Output of a DFT surrogate for real and hypothetical materials (not calculations)

orthorhombic YSc5Ni6 (Cmmm) / ML-DFT (r2SCAN) / unscreened plasma frequency: 5.7 eV
monoclinic Sc6InBi2O3 (C2/m) / ML-r2SCAN+rVV10 / unscreened plasma frequency: 2.6 eV
orthorhombic MgFeSb (Cmme) / ML-DFT (r2SCAN) / unscreened plasma frequency: 1.8 eV
orthorhombic Nb5In4Si2 (Pbam) / ML-DFT (r2SCAN) / unscreened plasma frequency: 2.4 eV
Hf2MoTe2 (I4/mmm) / ML-DFT (r2SCAN) / r2SCAN plasma frequency: 3.2 eV
orthorhombic Fe2Co3NiSnGe (Pmm2) / ML-DFT (r2SCAN) / unscreened plasma frequency: 5.2 eV
CoNiSn2 (Cmcm) / ML-DFT (r2SCAN) / unscreened plasma frequency: 3.6 eV
monoclinic Ta2Te (C2/m) / ML-DFT (r2SCAN) / unscreened plasma frequency: 2.2 eV
tetragonal SrFe6Ge6 (P4/mcc) / ML-DFT (r2SCAN) / unscreened plasma frequency: 1.9 eV
monoclinic Co2GaRhO6 (P2_1/c) / ML-DFT (r2SCAN) / unscreened plasma frequency: 1.1 eV
tetragonal Ca8MgIn3Pt4O24 (P-4m2) / ML-DFT (r2SCAN) / unscreened plasma frequency: 0.8 eV
tetragonal CaLaMgNiIr (P4/mmm) / ML-DFT (r2SCAN) / unscreened plasma frequency: 3.3 eV
CuTiSnS4 (Imma) / ML-DFT (r2SCAN) / unscreened plasma frequency: 2.2 eV
Sc4Mn7FeAu6 (P4/mmm) / ML-DFT (r2SCAN) / unscreened plasma frequency: 3.4 eV
tetragonal SrAg4S8 (P4/nmm) / ML-DFT (r2SCAN) / unscreened plasma frequency: 2.4 eV
tetragonal AcGa5IrAu (I4/mcm) / ML-DFT (r2SCAN) / unscreened plasma frequency: 4.2 eV
BaMgRhIn2 (P4/mmm) / ML-DFT (r2SCAN) / unscreened plasma frequency: 2.9 eV
tetragonal V4Ir5Ga (P4/mmm) / ML-DFT (r2SCAN) / unscreened plasma frequency: 5.0 eV
Hf2CuSn3 (P4/mmm) / ML-DFT (r2SCAN) / unscreened plasma frequency: 4.4 eV
hexagonal Hf2Ti3Ge3 (P6_3/mcm) / ML-DFT (r2SCAN) / unscreened plasma frequency: 2.5 eV
rhombohedral YIn3Te4 (R-3m) / ML-r2SCAN+rVV10 / unscreened plasma frequency: 1.8 eV
tetragonal Sr2Co4AlSi3 (P-4m2) / ML-DFT (r2SCAN) / unscreened plasma frequency: 2.6 eV
orthorhombic NbCrCo2Sb2 (Pmn2_1) / ML-DFT (r2SCAN) / unscreened plasma frequency: 1.8 eV
cubic PtBi3 (Im-3) / ML-r2SCAN+rVV10 / unscreened plasma frequency: 3.6 eV
cubic copper(I) phosphide (I-43d) / ML-DFT (r2SCAN) / unscreened plasma frequency: 1.7 eV
hexagonal La4Y15Te4S18 (P6_3mc) / ML-DFT (r2SCAN) / unscreened plasma frequency: 2.2 eV
orthorhombic Sr2Pd4Ga3 (Cmce) / ML-DFT (r2SCAN) / unscreened plasma frequency: 3.4 eV
orthorhombic Mg3Rh2Au (Cmmm) / ML-DFT (r2SCAN) / unscreened plasma frequency: 5.1 eV
TiCuPb (P63mc) / ML-DFT (r2SCAN) / unscreened plasma frequency: 2.0 eV
tetragonal Li2Ce2Al7SiB24 (P4mm) / ML-r2SCAN, from the Fermi surface / average plasma frequency: 2.7 eV
Hf6NiZn2 (P-62m) / ML-DFT (r2SCAN) / unscreened plasma frequency: 3.5 eV
tetragonal Zr2AgAl (P4/mmm) / ML-DFT (r2SCAN) / unscreened plasma frequency: 4.3 eV